La3YAl4 (#61) / ML-DFT (r2SCAN) / free-carrier plasma frequency 2.1 eV
Sr3Pd6Bi2Sb (P-3m1) / ML-DFT (r2SCAN) / elastic shear modulus 20 GPa
Mg2TiO3(TeO3) (#146) / ML-DFT (r2SCAN) / hole eff. mass 3.0 m_e
HgZn(SCN)4 (#82) / ML-DFT (r2SCAN) / conduction-band effective mass 2.0 m_e